Approximate values: calculated results with some random noise added.

Estimated max. ETS over solute jumps for N migration by the vacancy mechanism in Si (Fd-3m, diamond-cubic, on Si's site, paired with a vacancy of Si, charge -1, unpaired electrons: 2) (approximate DFT-r2SCAN): about 2.99 eV.
The approximate dielectric-dependent hybrid + spin-orbit coupling data give the conduction band step from β-AlIn0.25Ga0.75O3 to β-Al0.75Ga1.25O3 for the junction between β-AlGa0.75In0.25O3 and β-Ga1.25Al0.75O3 (substrate: β-Al0.75Ga1.25O3(−201)) as about -0.01 eV.
Entry for vacancy-assisted diffusion of substitutional chlorine on oxygen sites in α-quartz GeO2 (q=+3) (remark: The guest and the vacancy have formal charges of one sign, so they may repel, and be kept together only by the definition): approximate DFT-r2SCAN max. ETS over solute jumps = 1.24 eV.
Going by approximate DFT-HSE06, the Eb (energy cost of separating the pair) for neutral defects for Al on Ge's site next to interstitial H in alpha-quartz GeO2 (P3121) should be about 4.9 eV.
The approximate DFT-r2SCAN value of the minimum computed energy of the pair at 4.16 Å relative to the pair at its shortest separation (total charge -2) for a nitrogen-for-oxygen substitution neighboring an yttrium-for-hafnium substitution in ferroelectric orthorhombic HfO2 is -0.22 eV.
[approximate DFT-r2SCAN] The solute–vacancy pair binding energy (negative = repulsive) for vacancy-assisted diffusion of substitutional zirconium on ruthenium sites in Ru is 0.54 eV.
Checked the approximate DFT-HSE06 metastable charge-state transition level (2+/+) referenced to the VBM for a zinc-for-gallium substitution neighboring a vacancy on the phosphorus sublattice in GaP and got about 0.37 eV.
Q: What is the approximate r²SCAN with HSE06 band edges n-type SBH for GdSi2 on Ge(110) (remark: 4f levels left out)? A: about 0.7 eV.
